Estimates from a network trained on simulations for known or invented materials (not simulated directly):

We ran ML-DFT (LDA) on the (10-10) surface of GaTa11N12 (R32) and found that its surface energy σ is 2.9 J m⁻².
When a (01-12)-oriented surface of thorium indium nitride (Th3InN2) (#164) is calculated with an ML model of the study of adsorption in HSE06+D4 (starting from r2SCAN's structures), the H adsorption energy (HSE06+D4) is -0.8 eV.
When Au(001) in contact with Ca-terminated CaZrO3(010) is calculated with ML-r2SCAN+rVV10 (remark: this method failed a lab check), the W_sep is 0.9 J m⁻².
When cesium silver arsenide (Cs2AgAs) (#63) is calculated with ML-r2SCAN and r2SCAN+rVV10, the ε(0) is 11.
We ran ML-DFT-r2SCAN on strontium chromium manganese arsenide (SrCrMnAs2) (#166) and found that its predicted band gap Eg is 0.0 eV.
When the (111) surface of CuPdS2 (Pmna) is calculated with ML-DFT-r2SCAN, the surface energy σ is 0.7 J m⁻².
We ran ML-r2SCAN+rVV10 on the (1-11) surface of MnZnPb2S4 (P-1) (from the bulk band edges) and found that its IP is 5.0 eV.
When the (112) surface of Cs4Sb2IBr2Cl9 (I-4m2) is calculated with ML-DFT-r2SCAN, the IP is 5.6 eV.
When Li9CrN5 (P-1) is calculated with ML-DFT-r2SCAN, the E_f is -0.7 eV atom⁻¹.
We ran ML-HSE06+SOC on the InxAl1−xN (x = 0.3125)–AlxGa1−xN (x = 0.5) heterointerface, pseudomorphic on GaN(10−10) (remark: this method failed a lab check) and found that its valence-band offset (In0.3125Al0.6875N minus Al0.5Ga0.5N) is 0.2 eV.
We ran ML-HSE06 with spin-orbit coupling where it matters, averaged at 300 K, over all directions on BaAl2As2 (P21/c) (carriers: holes) and found that its HSE06 mean hole effective mass mh* is 0.8 m0.
We ran ML-DFT-r2SCAN on a neutral vacancy on the Pt sublattice in Al-Ni-Pt compound AlNiPt (#189) (Pt-rich) and found that its E_f is 1.9 eV.
We ran ML-r2SCAN+rVV10 on SnPbMgRh2Zr2Li (#2) and found that its predicted band gap Eg is 0.5 eV.
When In3MgCa2B3S12 (#2) is calculated with ML-GW (G0W0 from r2SCAN), the predicted band gap Eg is 3.6 eV.
We ran ML-r2SCAN+rVV10 on Nb5Fe3Ge4C (I-43m) and found that its compression modulus is 182 GPa.
When the Ca-Mg-Pt compound CaMgPt4 (#216) is calculated with ML-DFT-PBEsol, the E_f is -0.7 eV atom⁻¹.